A fitted model's guesses (not calculations).

ML-r2SCAN+rVV10 gives KCl (110) (Fm-3m) deposited on Bi₂Se₃ (0001) (R-3m) (remark: this method failed a lab check) a work of separation of 0.19 J/m².

ML-r2SCAN predicts that the Nb₃CsO₈ (111) surface (Cmcm) has an ionization potential of 6.65 eV.

ML-r2SCAN+rVV10 predicts that amorphous S60W40 oxide (remark: a learned potential made the glass) has a formation energy of -1.92 eV/atom.

ML-HSE06 predicts that the (100) surface of C22H40N4 (P-1) (from the bulk band edges) has an ionization potential of 4.82 eV.

ML-r2SCAN gives the (101) surface of SrGeN2 (I-42d) a surface energy of 1.43 J/m2.

ML-r2SCAN+rVV10 gives elpasolite caesium sodium bismuth chloride an estimated band gap of 4.17 eV.

ML-r2SCAN predicts that PdSc₂C (R-3m) has a bulk modulus of 117 GPa.

ML-r2SCAN predicts that MoSi₂ on top of GaP (110) has an interface energy of 1.83 J/m².